Approximate values from a learned model for materials that may not exist (not simulated directly):

La24Ni7Ir8Pt (C2/m)
functional: ML-r²SCAN
estimated band gap: 0.00 eV

DyNiGe2 (Cmcm), (112) surface
functional: ML-r²SCAN
work function: 4.16 eV

DyMgAuAg (F-43m)
functional: ML-r²SCAN
phonon-limited resistivity at 300 K: 18.9 μΩ cm

Cc Cu2GeS3(010) on P21/c As2S3(010)
functional: ML-r2SCAN+rVV10
remark: this method failed a lab check
work of separation: 0.33 J/m²

(010) CeS3 surface (Cmcm)
functional: ML-r2SCAN+rVV10
surface energy: 0.21 J/m²

Li2Cr2O7 (Fdd2)
functional: ML-HSE
electronic permittivity: 3.17

a-Sc0.8Al0.2O1.29N0.14/GaN heterojunction
functional: ML-r2SCAN with hybrid band edges
remark: a learned potential made the glass; this method failed a lab check
electron barrier: 1.70 eV

CrBe3 (Pm-3m)
functional: ML-r²SCAN
shear modulus: 132 GPa